Estimated by a model fitted to DFT

formula & functional & remark & work of separation W$_{sep}$ [J/m^2] \\
\hline
SrZn$_2$As$_2$(0001) covered by Ru$_7$B$_3$(0001) & ML-r2SCAN+rVV10 & this method failed a lab check: work of separation & 2.9 \\